Surrogate-model predictions

Compound	Symmetry	System	Theory	Remark	Result
baddeleyite-type HfO<sub>2</sub>	-	pair made of a substitutional Cu impurity at the Hf site and a substitutional F impurity at the O site (CuHf–FO)	surrogate DFT-HSE06	shallow levels aren't counted	(0/-) thermodynamic transition level above the valence band edge 1.66 eV
AlN	-	pair made of an Al-site vacancy and vanadium at an interstitial site	surrogate DFT-HSE06	shallow levels aren't counted	(-/2-) thermodynamic transition level above the valence band edge 3.85 eV
theta-Al<sub>2</sub>O<sub>3</sub>	-	pair made of a substitutional K impurity at the Al site and a substitutional N impurity at the O site (KAl–NO)	estimated DFT-HSE06	shallow levels aren't counted	(+/0) thermodynamic transition level above the valence band edge 2.07 eV
HfZrO4	Pc	Fe on Zr's site next to Y on Zr's site, an ordered alloy	ML-predicted DFT-HSE06	shallow levels aren't counted	(0/-) thermodynamic transition level above the valence band edge 1.03 eV
h-BN	P6<sub>3</sub>/mmc, no. 194	pair made of a substitutional Lu impurity at the B site and a substitutional P impurity at the N site (LuB–PN)	estimated DFT-HSE06	shallow levels aren't counted	(-/2-) thermodynamic transition level above the valence band edge 5.26 eV
wurtzite GaN	P63mc	Na on Ga's site next to interstitial Cr	estimated DFT-HSE06	shallow levels aren't counted	(+/0) thermodynamic transition level above the valence band edge 1.34 eV
baddeleyite (ZrO<sub>2</sub>)	-	pair made of a substitutional Be impurity at the Zr site and a substitutional P impurity at the Zr site (BeZr–PZr)	ML-DFT-HSE06	shallow levels aren't counted	(-/3-) thermodynamic transition level above the valence band edge 4.44 eV